Estimated by a model fitted to DFT

Formula, Symmetry, Case, Theory, Remark, Result
4H-SiC, -, Li_i-P_C associate, ML-predicted HSE06, shallow levels aren't counted, (+2/0) defect level above the top of the valence band 2.51 eV
monoclinic ZrO2, P21/c, Lu on Zr's site next to interstitial K, ML-estimated HSE06, shallow levels aren't counted, (+1/0) defect level above the top of the valence band 0.35 eV
monoclinic HfO2, -, Mg_Hf-Lu_Hf associate, ML-HSE06, shallow levels aren't counted, (0/−1) defect level above the top of the valence band 0.94 eV
alpha-Al2O3, R-3c, S on O's site next to interstitial H, surrogate HSE06, shallow levels aren't counted, (+5/+3) defect level above the top of the valence band 0.17 eV